Surrogate-model predictions

Within surrogate r2SCAN, N atom at an interstitial site with charge +5 in Ga2O3 [C2/m] (β-phase) is found to have a migration enthalpy of 1.67 eV. Within estimated HSE06, substitutional S on the Se sublattice diffusing with a Se vacancy with charge 0 in ZnSe (zinc-blende) is found to have an energy barrier for diffusion (excluding formation) of 2.33 eV. Within ML-HSE06, Zr in interstitial configuration with charge 0 in Si2N2O (orthorhombic) is found to have an energy barrier for diffusion (excluding formation) of 1.09 eV. Within ML-estimated r2SCAN, O on interstitial sites in charge state -2 in BAs (zinc-blende) is found to have a rate-limiting migration barrier of 1.89 eV. Pd on Si moving with a neighbouring V_Si in fluorite-type CoSi2 was studied in ML-estimated r2SCAN, where its migration enthalpy equals 1.74 eV. Within ML-r2SCAN, interstitial germanium diffusion in AlAs [F-43m] (zinc-blende, charge +1) is found to have a migration energy of 1.02 eV. The +1 state of As in interstitial configuration in YOF (rhombohedral) was studied in ML-HSE06, where its activation energy for migration equals 1.49 eV. Within estimated HSE06, F(i) carrying total charge -1 in zinc-blende GaSb is found to have a migration barrier of 1.04 eV.